Estimates from a network trained on simulations for real and hypothetical materials (not first-principles results).

Task: estimate the ML-r2SCAN+rVV10 result for a (11-1) slab of GeTa2O7 in C2/m.
Answer: surface energy per unit area 1.06 J/m²

Task: estimate the ML-r2SCAN meta-GGA result for the (100) surface of Al4Ga2S9 in C2/m.
Answer: surface energy per unit area 0.21 J/m²

Task: estimate the ML-r2SCAN+D4 result for a (010) slab of bismuth monoselenide in Cmc21.
Answer: surface energy per unit area 0.20 J/m²

Q: What does ML-r2SCAN meta-GGA give for the (10-11) surface of NaZnGe in P-6m2?
A: The surface energy per unit area is 0.57 J/m².